These calculated values have been blurred a little, so none is exact.

At the approximate r2SCAN level, the migration barrier in all three dimensions for Si migration by the vacancy mechanism in W (Im-3m, bcc, on W's site, paired with a vacancy of W) is about 1.57 eV.
Result for Lu on the Hf site next to Ti on the Hf site in monoclinic HfO₂, approximate HSE06 level, binding energy (energy released on pairing) for neutral defects: about 0.24 eV.
For interstitial H next to interstitial O in HfO2 (Pca21), the binding energy (energy released on pairing) for (Hᵢ-Oᵢ)⁺ from Hᵢ⁺ + Oᵢ⁰ at the approximate HSE06 level of theory is -0.35 eV.
At the approximate HSE06 level, the metastable (-/2-) defect level below the bottom of the conduction band for Sn on the Hf site in monoclinic HfO₂ (P2₁/c) is 1.3 eV.
System: Bi in place of Ge or Si at the interface of Si0.5Ge0.5 on Si(111) (1.95×10¹⁴ per cm²) (remark: the alloy is an ordered stand-in); functional: approximate HSE06; interfacial segregation energy (Si bulk reference): 0.09 eV.
